Estimates, from a fitted model

Columns: ML-estimated thermal conductivity [W/(cm K)]; ML-estimated highest phonon frequency [cm⁻¹]; ML-estimated Debye temperature Θ_D [K]
SnHfO$_4$ is 0.129 780 500
RuTiAs is 0.056 320 340
GaIn$_5$Se$_5$Br$_2$ is 0.0086 260 170
CsYW$_2$O$_8$ (C2/c) is 0.0263 920 300
BaBi$_2$O$_4$ is 0.0163 640 180
Eu$_3$In$_2$P$_{3.8}$As$_{0.2}$ is 0.0218 290 250
Ba$_{0.202}$Ca$_{0.808}$AgSb is 0.0126 200 230
Sn2Sm0.4Sb0.6Se2I3 is 0.00375 220 140
Na2AgSb0.5As0.5 is 0.0094 230 210
GdBa$_4$B$_3$O$_{10}$ is 0.0152 1300 340
NaIn$_{1.5}$Sn$_{0.5}$S$_4$ is 0.0130 360 230
BaSc2(SO3)4 is 0.0217 1100 340
Rh$_3$Bi$_6$Ga$_8$Cr$_2$ is 0.070 280 190
NdSbPd is 0.0162 170 240
Ca$_{2.88}$Mn$_{0.03}$Al$_2$Fe$_{0.09}$Si$_{2.55}$Ge$_{0.45}$S$_{12}$ is 0.0160 570 370
Cu$_2$Mg$_2$Yb is 0.493 260 240
VTl$_3$GeS$_5$ is 0.00462 460 160
Sn$_5$Fe$_3$La$_7$Ba$_3$O$_{20}$ is 0.0139 610 310
CrNa$_3$SiO$_9$ is 0.0217 1100 370
InGeSe$_3$ is 0.0147 320 190
BeGeP$_2$ is 0.56 600 550
Pr2Ge2O7 is 0.0216 840 420
Ag$_3$Dy$_2$Cs$_6$S$_2$I$_{11}$ is 0.00265 220 110
Si$_{2.9}$Ga$_{0.1}$N$_{3.71}$O$_{0.22}$ is 0.273 1100 900
Cr$_{0.5}$CuSn$_{1.5}$S$_4$ is 0.0108 370 280
CrGeS$_3$ is 0.0358 440 290
Ag2S7W2 is 0.0129 480 190
Eu2AlS4 is 0.0164 410 260
SrBa0.92Cd0.08BiS3F is 0.0070 350 230
NaZrTe2 is 0.061 220 200
NiIn$_2$O$_4$ spinel is 0.071 650 400
Bi$_2$Sb$_2$PdSeS$_6$ is 0.0088 320 190